Rough figures, taken from calculations and perturbed at random.

The migration barrier in the (0 0 1) plane for Hf migration by the interstitial mechanism in YOF (R-3m, rhombohedral, charge +4) (remark: r2SCAN's barrier changed by +0.34 eV from the smaller supercell to the larger, so it may not be converged in the cell's size; In r2SCAN the search met a form with two or more host atoms on other elements' sites, 3.1 eV under the path's top; The lowest form's or the saddle's largest moves, in the smaller cell and then in HSE06, add up to over 0.8 Å, so HSE06's value is less sure), according to approximate HSE06, is about 3.35 eV.
This section concerns a C–Ga defect pair (C_Al–Ga_Al) in α-Al2O3 (#167), whose pair binding energy (energy cost of separating the pair) for C_Al^{1+} + Ga_Al^{0} -> (C_Al-Ga_Al)^{1+} in approximate PBE0 is 0.5 eV.
Method: approximate r2SCAN; property: highest transition-state energy among solute hops; structure: N migration by the vacancy mechanism in Ga2O3 (C2/m, β-phase, on O's site, paired with a vacancy of O, charge +1); value: 1.92 eV.
If approximate r2SCAN is used for v_Ru-mediated Ag_Ru diffusion in hcp Ru (#194), the resulting diffusion activation energy is 4.03 eV.
Checked the approximate HSE06 with spin–orbit coupling ΔE_v (In0.25Ga0.75As0.375P0.625 relative to GaAs) for In0.25Ga0.75As0.375P0.625/GaAs on GaAs(001) and got about -0.18 eV.
Question: For a C–Ti defect pair (C_Al–Ti_Al) in alpha-Al2O3 (remark: C_Al–Ti_Al(-1) has rearranged away from the named sites; C_Al–Ti_Al(-3) has rearranged away from the named sites), what is the (3-/1-) transition level above the valence band in approximate r2SCAN? Answer: about 4.76 eV.
For the (2-/0) transition level above the valence band of a B–B defect pair (B_Al–B_Al) in wurtzite AlN (remark: some electrons of B_Al–B_Al(-2) may be the host's own), approximate HSE06 yields 5.00 eV.
Checked the approximate r2SCAN free energy of grain boundary segregation for Al solute in Ru at 600 K and got -0.5 eV.
If you need the pair binding energy (energy cost of separating the pair) for Mg_Al^{1-} + Zr_Al^{0} -> (Mg_Al-Zr_Al)^{1-} for a Mg–Zr defect pair (Mg_Al–Zr_Al) in α-Al2O3, approximate HSE06 gives 0.0 eV.
For a system consisting of Se_Si at the a-Ti0.50Si0.50/Si contact (plane 3, site 1, 4 Si neighbours, sample 14) (remark: the film changed), the approximate HSE06 with spin–orbit coupling segregation energy ΔE_seg vs. bulk is -1.30 eV.
Based on approximate HSE06, the pair binding energy (energy cost of separating the pair) for neutral defects for La on Sr's site next to a vacancy of O in tetragonal SrTiO3 (I4/mcm) (remark: sensitive to the host's soft mode; the perfect host can distort, which the reference lacks) is estimated at -0.05 eV.
Modelling v_O-mediated S_O diffusion in wurtzite ZnO (#186, +2 charge state) with approximate HSE06, one finds that the highest transition-state energy among solute hops is 0.7 eV.
As for the O-decorated Σ19(331) Cu grain boundary (boundary model 2, interstitial site 2), the per-defect segregation energy with approximate r2SCAN comes out at -1.36 eV.
The pair binding energy (energy cost of separating the pair) for neutral defects that approximate HSE06 assigns to a H–H defect pair (H_i–H_i) in α-BeO is about 4.1 eV.
In this work, the migration barrier along [0 0 1] for migration of the Br interstitial in zircon-type ZrSiO4 (#141, +1 charge state) at the approximate HSE06 level is about 0.25 eV.
